## lithium scandium pyrophosphate in P2_1, no. 4
ML-r²SCAN results
remark: without LO-TO splitting
highest optical phonon frequency at Γ: 1219 1/cm

## I4/mcm Mo5Si3 (110)/R-3m KLaS2 (10-14) interface
ML-r2SCAN+rVV10 with HSE06 band edges results
remark: this method failed a lab check
E_c − E_F at the interface: 0.71 eV

## vanadium pentoxide in C2/m, no. 12, Mg substitutional on vanadium (Mg_V)
an ML model of the study of a defect (r2SCAN+rVV10, against HSE06's band edges) results
remark: further charges may be stable
defect formation energy (DFE) with E_F at the center of the band gap, under defect-favoring growth conditions: 3.99 eV

## BaO5Sn2 (100) in P2_12_12_1, no. 19
an ML model of the study of adsorption in HSE06+D4 (starting from r2SCAN's structures) results
energy change on hydrogen adsorption using the HSE06 hybrid functional with Grimme's D4 dispersion: -0.59 eV

## CrGeO6Sr in P4_2nm, no. 102
ML-r2SCAN+U results
remark: without LO-TO splitting
highest optical phonon frequency at Γ: 830 1/cm

## Al2N3Sc in Cc, no. 9, N-on-Sc antisite (N_Sc)
ML-DD-RSH-CAM results
remark: further charges may be stable
(1-/0) charge transition level above the VBM: 3.11 eV

## GaSc3Tl4 in P6_3mc, no. 186
ML-r²SCAN results
bare plasma frequency ω_pl: 2.73 eV

## Hf21Mo3N11Pt7 in P4/mmm, no. 123
ML-r²SCAN results
bare plasma frequency ω_pl: 3.24 eV

## ScOBr bilayer
ML-r2SCAN+rVV10 results
remark: this method failed a lab check
separation work: 0.213 J/m2

## Ba3Ni2MoO9 in P-1
ML-r2SCAN+U results
m_h*: 2.32 m0

## Al2Ir15Mn6Pt in C2, no. 5
ML-r²SCAN results
predicted band gap: 0.00 eV

## amorphous 44.4Nb2O5–38.7ZnO–16.9In2O3 (mol%)
ML-r2SCAN+rVV10 results
remark: a learned potential made the glass
formation energy E_f: -2.48 eV per atom